Machine-learning estimates, not calculations

fcc Co (111) on top of Ru2Si (001)
functional: ML-predicted r²SCAN+rVV10
work of separation W_sep: 4 J/m2

IrO2 (100) on top of PtSe2 (0001)
functional: ML-predicted r²SCAN+rVV10
work of separation W_sep: 0.7 J/m2